Estimates from a network trained on simulations for materials that may not exist (not calculations)

With ML-r²SCAN, we obtain for Sr4Ga6O12S (space group I-43m) an isotope-pure κ_ph at T = 300 K, averaged over directions (BTE, r2SCAN) of 1.3 W/m-K.
Calculations on Na1 S7 Sc1 Zn4 (space group #15) with ML-r2SCAN+rVV10 yield an isotope-pure κ_ph at T = 300 K, averaged over directions (BTE, r2SCAN) of 2.3 W/m-K.
With ML-r²SCAN, we obtain for Ba4Zr2O7(O3) (space group Imm2) an isotope-pure κ_ph at T = 300 K, averaged over directions (BTE, r2SCAN) of 2.3 W/m-K.
Calculations on RbGa3 (space group I-4m2) (at 300 K) with ML-r²SCAN yield a monoisotopic lattice thermal conductivity of 1.4 W/m-K.
Calculations on ordered Hg0.5Zn0.5S (space group #33) (at 300 kelvin) with ML-r²SCAN yield a monoisotopic lattice thermal conductivity of 1.1 W/m-K.
Calculations on Mg1 Np3 O12 Rb2 (space group #12) (at 300 kelvin) with ML-r2SCAN+U yield a monoisotopic lattice thermal conductivity of 1.8 W/m-K.
With ML-r²SCAN, we obtain for Ag2CdSiTe3S (space group P-3) (at 300 K) a monoisotopic lattice thermal conductivity of 0.5 W/m-K.
Calculations on RbInTe2 (space group I-42d) (at 300 K) with ML-r²SCAN yield a monoisotopic lattice thermal conductivity of 0.4 W/m-K.
Calculations on CdSc2S4 (space group Imma) (at 300 K) with ML-r2SCAN+rVV10 yield a monoisotopic lattice thermal conductivity of 6 W/m-K.
Calculations on LaLuTeO6 (space group P-1) (temperature: 300) with ML-r²SCAN yield an isotope-pure κ_ph at T = 300 K, averaged over directions (BTE, r2SCAN) of 5 W/m-K.
Calculations on Al1 C1 Mn1 O5 (space group #14) (at 300 kelvin) with ML-r2SCAN+U yield a monoisotopic lattice thermal conductivity of 7 W/m-K.
Calculations on Ag2 Ga2 O3 Te1 (space group #5) (at 300 kelvin) with ML-r2SCAN+rVV10 yield a monoisotopic lattice thermal conductivity of 0.8 W/m-K.